Predictions of a model fitted to DFT (not simulated directly):

[ML-r2SCAN] (20-3)-oriented Hf5ZrC4 surface (space group C2/m): E_surf = 2.11 J m⁻²